Estimates, from a fitted model

Columns: ML-estimated E_g [electron volts]; ML-estimated relative permittivity; ML-estimated Debye temperature [K]; ML-estimated formation enthalpy [eV per atom]
Rb₁.₉₆K₀.₀₄HgO₂ = 3.06 7.0 164 -1.18
In₀.₂Al₁.₈HgS₄ = 3.09 10.3 254 -0.99
WMg(BiO3)2 = 2.76 52 319 -1.93
Mn₂SO = 2.76 15.5 336 -1.48
Nd(ClO₃)₃ = 6.90 6.8 264 -0.75
K₂Sn(AsO₃)₂ = 3.83 9.6 318 -1.79
V0.1Nb1.9Tl4S11 = 1.71 16.9 163 -0.56
Ca₃P₂S₈ = 3.33 10.1 314 -1.39